Surrogate-model predictions

{"compound": "chromium (110)/Pd-ended delafossite-structured PdCoO2 (0001) interface", "method": "surrogate r2SCAN+rVV10", "remark": "this method has passed no lab check, and failed one on pairs that react", "interfacial cleavage energy [J/m²]": 5.64}
{"compound": "tungsten (100) (Im-3m)/ThIr5 (10-10) (P6/mmm)", "method": "surrogate r2SCAN+rVV10", "work of separation (WoS) [J/m²]": 5.73}
{"compound": "dihafnium silicide (211) (I4/mcm)/platinum silicide (100) (Pnma)", "method": "surrogate r2SCAN+rVV10", "work of separation (WoS) [J/m²]": 3.61}
{"compound": "molybdenum dioxide (10-1) (P2_1/c)/aluminum nitride (11-20) (P6_3mc)", "method": "surrogate r2SCAN+rVV10", "remark": "this method failed a lab check: work of separation", "work of separation (WoS) [J/m²]": 1.91}
{"compound": "manganese telluride (0001) (P6_3/mmc)/calcium sulfate (001) (Cmcm)", "method": "surrogate r2SCAN+rVV10", "work of separation (WoS) [J/m²]": 0.19}
{"compound": "erbium antimonide (100) (Fm-3m)/zinc diselenide (100) (Pa-3)", "method": "surrogate r2SCAN+rVV10", "remark": "this method failed a lab check: work of separation", "work of separation (WoS) [J/m²]": 0.98}
{"compound": "nickel germanide (001) (Pnma)/boron (01-12) (R-3m)", "method": "surrogate r2SCAN+rVV10", "remark": "this method failed a lab check: work of separation", "work of separation (WoS) [J/m²]": 2.67}
{"compound": "Ni3Ge (110) (Pm-3m)/aluminum antimonide (110) (F-43m)", "method": "surrogate r2SCAN+rVV10", "remark": "this method failed a lab check: work of separation", "work of separation (WoS) [J/m²]": 3.03}